# ML estimates for known or invented materials

Within ML-r2SCAN with HSE06's shift, amorphous Te51Zr22Bi21Hf6 oxide (remark: a learned potential made the glass; this method failed a lab check) is found to have an estimated Tauc optical gap of 3.7 eV.
Co3 Cr1 Ni12 [P4/mmm] was studied in ML-DFT (r2SCAN), where its estimated bandgap energy equals 0.0 eV.
Within ML-r2SCAN with HSE06 band edges, the Nb$_{3}$Pb/ZnSe(001) metal-semiconductor junction (remark: this method failed a lab check) is found to have a Schottky barrier Φ$_{n}$ of 1.1 eV.
Within ML-DFT (r2SCAN), Bi2 Cs4 Mg1 [R$\bar{3}$m] (temperature: 300) is found to have a κ$_{L}$ (avg., isotopically pure, 300 K, r2SCAN-BTE) of 0.4 W/mK.
Within ML-r2SCAN+rVV10, Cmce Ga(001) on P63/mmc MoTe2(0001) (remark: this method failed a lab check) is found to have a W$_{sep}$ of 0.4 J m-2.
Within ML-r2SCAN+U, LiMg2CoMn2O8 [P43212] is found to have an effective mass (holes) of 9 m0.
The (11-20) surface of WAl5 [P6322] was studied in ML-DFT (r2SCAN), where its work function Φ equals 4.2 eV.
Within ML-r2SCAN with HSE06 band edges, the Mo$_{2}$N/AlGaN$_{2}$(10$\bar{1}$0) metal-semiconductor junction (remark: this method failed a lab check) is found to have a Schottky barrier Φ$_{n}$ of 1.9 eV.
Within ML-r2SCAN+rVV10, S8 Sr3 Y3 Zn1 [R$\bar{3}$m] is found to have a rigidity modulus of 37 GPa.
Mg6TaO8 [Cmme] was studied in ML-DFT (r2SCAN) (remark: without LO-TO splitting), where its highest-frequency Γ mode without LO–TO splitting equals 681 cm-1.
Al6 Mg1 Pd1 [P4/mmm] was studied in ML-DFT (r2SCAN), where its heat of formation equals -0.2 eV atom⁻¹.
the Mg$_{0.375}$Cd$_{0.125}$Zn$_{0.5}$O/Zn$_{0.625}$Mg$_{0.375}$O heterojunction grown on ZnO(10$\bar{1}$0) was studied in ML-HSE06 + SOC (remark: this method failed a lab check), where its valence band offset E$_{v}$(first layer) − E$_{v}$(second layer) equals 0.0 eV.
A dilute S solute in bcc W was studied in ML-DFT (r2SCAN), where its dissolution energy from the elemental solute equals 2.8 eV.
Within ML-r2SCAN+rVV10, Hf1 In4 O8 Sn1 [Pnma] is found to have a rigidity modulus of 42 GPa.
Within ML-DFT (r2SCAN), Li1 O3 Pd1 [R$\bar{3}$] is found to have a heat of formation of -0.9 eV atom⁻¹.
tetragonal CuAu(001)/tetragonal Cu$_{2}$CdSiTe$_{4}$(001) was studied in ML-r2SCAN+rVV10 with HSE06 band edges (remark: this method failed a lab check), where its Schottky barrier Φ$_{n}$ equals 0.5 eV.
Within ML-r2SCAN+U, Co1 Er2 O14 S2 Te2 [P$\bar{1}$] is found to have a rigidity modulus of 31 GPa.
Within ML-DFT (r2SCAN), AlNi3B2 [Cmmm] is found to have a heat of formation of -0.3 eV atom⁻¹.
Within ML-hybrid DFT (HSE06), the N self-interstitial in H3 N1 Na1 O3 P1 [P6$_{3}$] (remark: further charges may be stable) is found to have a donor level (+1/0) above E$_{v}$ of 2.3 eV.
Within ML-r2SCAN+rVV10, Re(0001) on orthorhombic perovskite-structured YAlO$_{3}$(001) (remark: this method failed a lab check) is found to have a W$_{sep}$ of 1.7 J m-2.
Rb2BaI4 [C2/m] was studied in ML-r2SCAN+rVV10, where its effective mass (holes) equals 2.6 m0.
Within ML-r2SCAN+rVV10 with HSE06 band edges, the Pt(111)/single-layer MoSi$_{2}$N$_{4}$ junction (remark: this method failed a lab check) is found to have a Schottky barrier Φ$_{n}$ of 1.4 eV.
Within ML-DFT (r2SCAN), Al1 O6 Sc2 Y1 [Pnma] (remark: without LO-TO splitting) is found to have a highest-frequency Γ mode without LO–TO splitting of 747 cm-1.
Within ML-hybrid DFT (HSE06), a (110) slab of Ba4 S1 Te3 [Pm$\bar{3}$m] (from the bulk band edges) is found to have a VBM depth below vacuum of 4.8 eV.